{"formula": "CoCu2Ni6Pt2", "sg": "P63/mmc", "xc": "ML-r2SCAN meta-GGA", "ΔE_f [eV atom⁻¹]": -0.01}
{"formula": "Ba2I3F13", "sg": "P-1", "xc": "ML-PBE0", "low-frequency dielectric constant": 8.2}
{"formula": "fluorite-structured SrF2(110) with a Cd(0001) overlayer", "xc": "ML-r2SCAN+rVV10", "remark": "this method failed a lab check", "work of interfacial separation per unit area [J m⁻²]": 0.40}
{"formula": "trigonal BaMg2Bi2(0001) covered by tetragonal Ti5Se4(110), lattice match 2", "xc": "ML-r2SCAN+rVV10", "remark": "this method failed a lab check", "interface separation energy [J m⁻²]": 0.66}